Surrogate-model predictions

Within ML-estimated r2SCAN+rVV10, RuAl(100) (Pm-3m) on a BaAg5(0001) (P6/mmm) substrate is found to have a work of separation (WoS) of 2.96 J m⁻².
Within ML-estimated r2SCAN+rVV10, NbN(10-10) (P-6m2) on an In4Se3(010) (Pnnm) substrate (remark: this method failed a lab check: work of separation) is found to have a work of separation (WoS) of 0.4 J m⁻².
Ti(10-10) (P63/mmc) on a Cr2AlC(0001) (P63/mmc) substrate was studied in ML-estimated r2SCAN+rVV10, where its work of separation (WoS) equals 5.1 J m⁻².
Within ML-estimated r2SCAN+rVV10, Ti(0001) (P63/mmc) on a NiGe(011) (Pnma) substrate is found to have a work of separation (WoS) of 3.8 J m⁻².